{"compound": "InGaP2(100) [zincblende (110)] deposited on CuSbS2(001)", "method": "ML-r2SCAN+rVV10", "remark": "this method failed a lab check", "ideal work of separation [J/m²]": 0.62}
{"compound": "Ta5Ge3(101) deposited on Al(111)", "method": "ML-r2SCAN+rVV10", "remark": "this method failed a lab check", "ideal work of separation [J/m²]": 2.98}
{"compound": "Cr3Si(100) deposited on Sm(0001)", "method": "ML-r2SCAN+rVV10", "remark": "this method failed a lab check", "ideal work of separation [J/m²]": 3.35}
{"compound": "MoO3(100) deposited on KErS2(10-14)", "method": "ML-r2SCAN+rVV10", "remark": "this method failed a lab check", "ideal work of separation [J/m²]": 0.44}
{"compound": "Ba3As2O8(0001) deposited on BeAl2O4(100)", "method": "ML-r2SCAN+rVV10", "remark": "this method failed a lab check", "ideal work of separation [J/m²]": 1.67}
{"compound": "Ti3SiC2(0001) deposited on SnSe(100) (Pnma)", "method": "ML-r2SCAN+rVV10", "remark": "this method failed a lab check", "ideal work of separation [J/m²]": 2.94}
{"compound": "AlAs(110) deposited on BaNiF6(11-20)", "method": "ML-r2SCAN+rVV10", "remark": "this method failed a lab check", "ideal work of separation [J/m²]": 2.04}
{"compound": "c-BN(100) deposited on Ba3SiO5(110), coincidence cell 2", "method": "ML-r2SCAN+rVV10", "remark": "this method failed a lab check", "ideal work of separation [J/m²]": 2.47}
{"compound": "YGa2(0001) deposited on Ge4As2Te7(0001)", "method": "ML-r2SCAN+rVV10", "remark": "this method failed a lab check", "ideal work of separation [J/m²]": 2.04}
{"compound": "Fm-3m HoAs(100) on I41/a SrMoO4(001)", "method": "ML-r2SCAN+rVV10", "remark": "this method failed a lab check", "ideal work of separation [J/m²]": 0.92}
{"compound": "Ti3Al(10-10) deposited on Ge(100)", "method": "ML-r2SCAN+rVV10", "remark": "this method failed a lab check", "ideal work of separation [J/m²]": 3.08}
{"compound": "BaF2(111) deposited on SrO(100), coincidence cell 2", "method": "ML-r2SCAN+rVV10", "remark": "this method failed a lab check", "ideal work of separation [J/m²]": 0.46}
{"compound": "Pnma ThS2(001) on P-4m2 AlInAs2(100) [zincblende (110)]", "method": "ML-r2SCAN+rVV10", "remark": "this method failed a lab check", "ideal work of separation [J/m²]": 0.91}
{"compound": "Rh(111) deposited on TiAlN2(001) [rock salt (100)]", "method": "ML-r2SCAN+rVV10", "remark": "this method failed a lab check", "ideal work of separation [J/m²]": 3.90}
{"compound": "DyH2(110) deposited on Ag2BaSnS4(001), coincidence cell 3", "method": "ML-r2SCAN+rVV10", "remark": "this method failed a lab check", "ideal work of separation [J/m²]": 1.44}
{"compound": "Bi2Ru2O7(111) deposited on Na2O(110)", "method": "ML-r2SCAN+rVV10", "remark": "this method failed a lab check", "ideal work of separation [J/m²]": 1.40}
{"compound": "FeNi(001) deposited on Hf5Si3(10-10)", "method": "ML-r2SCAN+rVV10", "remark": "this method failed a lab check", "ideal work of separation [J/m²]": 4.66}
{"compound": "Fm-3m TiC(100) on C2/c Y2SiO5(10-1)", "method": "ML-r2SCAN+rVV10", "remark": "this method failed a lab check", "ideal work of separation [J/m²]": 0.92}
{"compound": "CrSb(0001) deposited on TaSi2(0001)", "method": "ML-r2SCAN+rVV10", "remark": "this method failed a lab check", "ideal work of separation [J/m²]": 3.32}
{"compound": "Ca2Sn(001) deposited on rhombohedral Al2O3(0001)", "method": "ML-r2SCAN+rVV10", "remark": "this method failed a lab check", "ideal work of separation [J/m²]": 1.93}
{"compound": "Co2Si(001) deposited on Ta3N5(110)", "method": "ML-r2SCAN+rVV10", "remark": "this method failed a lab check", "ideal work of separation [J/m²]": 2.34}
{"compound": "HfS3(001) deposited on Ba4Sb2O(001)", "method": "ML-r2SCAN+rVV10", "remark": "this method failed a lab check", "ideal work of separation [J/m²]": 0.54}
{"compound": "PbF4(001) deposited on La2Si2O7(001)", "method": "ML-r2SCAN+rVV10", "remark": "this method failed a lab check", "ideal work of separation [J/m²]": 1.23}
{"compound": "TeO2(110) deposited on ZnV2O6(201)", "method": "ML-r2SCAN+rVV10", "remark": "this method failed a lab check", "ideal work of separation [J/m²]": 0.51}
{"compound": "CaO(100) deposited on cubic PbTiO3(100)", "method": "ML-r2SCAN+rVV10", "remark": "this method failed a lab check", "ideal work of separation [J/m²]": 1.33}
{"compound": "BaMg2Bi2(0001) deposited on Lu(0001)", "method": "ML-r2SCAN+rVV10", "remark": "this method failed a lab check", "ideal work of separation [J/m²]": 1.74}
{"compound": "Pm-3m TiRe(100) on F-43m GaAs(110)", "method": "ML-r2SCAN+rVV10", "remark": "this method failed a lab check", "ideal work of separation [J/m²]": 3.47}
{"compound": "ScRh3(100) deposited on CaHCl(001)", "method": "ML-r2SCAN+rVV10", "remark": "this method failed a lab check", "ideal work of separation [J/m²]": 0.84}
{"compound": "trigonal Si3N4(10-10) deposited on SrN6(011)", "method": "ML-r2SCAN+rVV10", "remark": "this method failed a lab check", "ideal work of separation [J/m²]": 1.56}
{"compound": "NiAl(110) deposited on BiInO3(100)", "method": "ML-r2SCAN+rVV10", "remark": "this method failed a lab check", "ideal work of separation [J/m²]": 1.84}
{"compound": "ZnO(11-20) deposited on Zn2SnO4(001) [spinel (100)]", "method": "ML-r2SCAN+rVV10", "remark": "this method failed a lab check", "ideal work of separation [J/m²]": 1.86}
{"compound": "P4mm PbTiO3(100) on P-3m1 Ag2F(10-10)", "method": "ML-r2SCAN+rVV10", "remark": "this method failed a lab check", "ideal work of separation [J/m²]": 1.33}